* MnMo/a-ZrO2 gate stack: ML-r²SCAN (remark: a learned potential made the glass) unrelaxed work of separation 3.0 J/m2
* Ga3Hf (space group Pm-3m, No. 221): ML-r²SCAN G 29 GPa
* interface between a-Zn0.9Zr0.1O1.1 and InGaAs2: ML-r2SCAN with hybrid band edges (remark: a learned potential made the glass; this method failed a lab check) band offset CBM(Zn0.9Zr0.1O1.1) − CBM(InGaAs2) 0.6 eV
* Mg4GaSi3Ag7O15 (space group Pna21): ML-r²SCAN clamped-ion permittivity ε_∞ computed with the r2SCAN functional 4.0
* Cs4O21Rb3Ru2Y3 (space group P1, No. 1): ML-r2SCAN+U G 17 GPa
* Gd3Ga5O12(110)/AlGa3N4(010) [wurtzite (11-20)] interface: ML-r2SCAN+rVV10 (remark: this method failed a lab check) work of interfacial separation 2.0 J/m2
* CrO6Sr2U (space group P21/c, No. 14): ML-r2SCAN+U (remark: without LO-TO splitting) maximum zone-center phonon frequency (no LO-TO splitting) 745 cm^-1
* FeF3 (space group R-3c), (11-20) surface, from the bulk band edges: ML-HSE06 ionisation energy 12.1 eV
* Fm-3m YB12(111) on R3m InGaZnO4(11-20): ML-r2SCAN+rVV10 with HSE06 band edges (remark: this method failed a lab check) φ_Bn -0.1 eV
* bcc cesium, dilute Fe dopant: ML-r²SCAN solution energy referenced to the solute's elemental chemical potential 1.8 eV
* amorphous 69.6TiO2-21.7TeO2-8.7Al2O3 (mol%): ML-r2SCAN+rVV10 (remark: a learned potential made the glass) formation energy -2.8 eV per atom
* PSe3Sn (space group R3m, No. 160), interstitial selenium (Se_i) diffusion, path: the easiest: ML-r2SCAN+rVV10 on a learned potential's paths migration barrier E_m 0.5 eV
* P4/mmm MnIr(112) on P-62m SrAs(10-10): ML-r2SCAN+rVV10 (remark: this method failed a lab check) work of interfacial separation 2.4 J/m2
* amorphous In55Si23Sn22 oxide: ML-r2SCAN+rVV10 (remark: a learned potential made the glass) formation energy -2.1 eV per atom
* C2TiZr2 (space group R-3m, No. 166), (0001) surface: ML-r²SCAN γ_surf 1.6 J/m2
* iridium (space group Fm-3m, No. 225), dilute Bi dopant: ML-r²SCAN solution energy referenced to the solute's elemental chemical potential 3.0 eV
* AgCuSe3Zr (space group Cmcm, No. 63): ML-HSE06 estimated energy gap 0.9 eV
* Ti(0001)/Ti(10-11) interface: ML-r2SCAN+rVV10 (remark: this method failed a lab check) work of interfacial separation 4.5 J/m2
* face-centered cubic elemental silver, dilute Ru dopant: ML-r²SCAN solution energy referenced to the solute's elemental chemical potential 2.0 eV
* Fm-3m SrF2(111) on P21/c SrBiO3(10-1): ML-r2SCAN+rVV10 with HSE06 band edges band offset VBM(SrF2) − VBM(SrBiO3) -4.4 eV
* Al21Mn9O46Ti (space group Pnma, No. 62): ML-r2SCAN+U bulk modulus 209 GPa
* NiP4Pt (space group P21/c, No. 14), (10-1) surface: an ML model of the study of adsorption in HSE06+D4 (starting from r2SCAN+rVV10's structures) ΔE_ads(CO) at the HSE06-D4 level -1.0 eV
* BiBr6InK2 (space group R3, No. 146), (3-2-12) surface: ML-r2SCAN+rVV10 ionisation energy 5.6 eV
* Ag13BaF24Pd (space group P2, No. 3), (100) surface: ML-r²SCAN γ_surf 0.4 J/m2